Ba2B4Se13 [P21/c], N on Se's site by ML-r2SCAN with HSE06 band edges (remark: further charges may be stable) -> acceptor ionization energy (−/0) 0.83 eV
orthorhombic AlZn₃PS₃ [#38], aluminum antisite on the zinc site (Al_Zn) by ML-r2SCAN with HSE06 band edges (remark: further charges may be stable) -> acceptor ionization energy (−/0) 3.05 eV
tetragonal cadmium oxyorthosilicate [#129], copper substituting for cadmium (Cu_Cd) by ML-DD-RSH-CAM (remark: further charges may be stable) -> acceptor ionization energy (−/0) 3.46 eV
tetragonal InBe₂KSe₄ [#121], missing potassium atom (v_K) by ML-DFT-HSE06 (remark: further charges may be stable) -> acceptor ionization energy (−/0) 0.33 eV
Sn4SeS3 [P-1], Se vacancy by ML-r2SCAN+rVV10 with HSE06 band edges (remark: further charges may be stable) -> acceptor ionization energy (−/0) 0.93 eV
tetragonal Ag₂La₂O₂TeSe [#99], carbon substituting for oxygen (C_O) by ML-r2SCAN with HSE06 band edges (remark: further charges may be stable) -> acceptor ionization energy (−/0) 0.73 eV
orthorhombic AlSr₃P₃ [#64], carbon substituting for phosphorus (C_P) by ML-DFT-HSE06 (remark: further charges may be stable) -> acceptor ionization energy (−/0) 0.68 eV
trigonal molybdenum sulfoselenide [#164], niobium substituting for molybdenum (Nb_Mo) by ML-r2SCAN+rVV10 with HSE06 band edges (remark: further charges may be stable) -> acceptor ionization energy (−/0) 0.07 eV